ML-DFT (PBEsol) predicts that Ru₂La₃Ge₃ [P6₃/mcm, No. 193] has a G of 36 GPa.
ML-r²SCAN+rVV10 gives the (011) surface of Rb3Ag2GaS4 [P21/c] an ionization potential of 3.9 eV.
ML-r2SCAN meta-GGA predicts that Th2Ir2In [Cmmm] has an unscreened plasma frequency of 4.1 eV.
ML-r2SCAN meta-GGA gives silicon strontium oxynitride glass (Si₀.₆₈Sr₀.₃₂O₀.₉₁₁N₀.₅₁₃) (remark: a learned potential made the glass) an estimated E_gap (incl. tail states) of 3.3 eV.
ML-HSE06 + spin-orbit coupling predicts that the In₀.₁₈₇₅Al₀.₃₇₅Ga₀.₄₃₇₅As/InAs heterojunction grown on InP(001) (remark: this method failed a lab check) has a conduction band step from the first layer to the second layer of -0.7 eV.
ML-r2SCAN meta-GGA predicts that Zn₂GaTaN₄ [Pbca, No. 61] has a hole eff. mass of 1.7 mₑ.
ML-r²SCAN+rVV10 predicts that InZnSnOx glass (In:Zn:Sn = 60:27:13) (remark: a learned potential made the glass) has a formation energy E_f of -1.7 eV/atom.
ML-r²SCAN+rVV10 with HSE06 band edges predicts that a Pd(110) contact to 1L BiOBr (remark: this method failed a lab check) has an n-SBH of -0.2 eV.